Surrogate-model predictions

{"compound": "sphalerite-type cadmium telluride", "system": "(Br_Te–F_Te) defect complex", "method": "estimated HSE06 hybrid DFT", "remark": "shallow levels aren't counted", "(0/+2) defect level below the bottom of the conduction band [eV]": 0.34}
{"compound": "ZB gallium arsenide", "system": "(S_As–W_Ga) defect complex", "method": "ML-estimated HSE06 hybrid DFT", "remark": "shallow levels aren't counted", "(+1/+2) defect level below the bottom of the conduction band [eV]": 0.75}